Crystal	Symmetry	Theory	Electron effective mass [m0]
FrRa₂Ni₂F₉ (francium radium nickel fluoride)	R3m	ML-r2SCAN+U	13.1
Be₃As₂ (beryllium arsenide)	P4₂/nmc	ML-DFT-r2SCAN	0.32
U₂Np₂S₇ (uranium neptunium sulfide)	Cm	ML-DFT-r2SCAN	3.4
MgYInO4	Imma	ML-DFT-r2SCAN	0.37
AsH12S2N10ClO2	C2/m	ML-r2SCAN+rVV10	2.70
Sc(NO₃)₃	P2₁/c	ML-DFT-r2SCAN	4.0
H₄C₃O₂	P4₃2₁2	ML-r2SCAN+rVV10	5.7
Na₂PdP₂O₇	C2/c	ML-DFT-r2SCAN	5.6
Mg(NH₃)₂Cl₂	Pnma	ML-r2SCAN+rVV10	0.43
MgGa2S4	I-4	ML-r2SCAN+rVV10	0.33
Na₂MnGeCl₆	P1̄	ML-r2SCAN+U+rVV10	1.13
Cs₂NaLi₃Ag₆Sb₄	R3̄	ML-r2SCAN+rVV10	0.30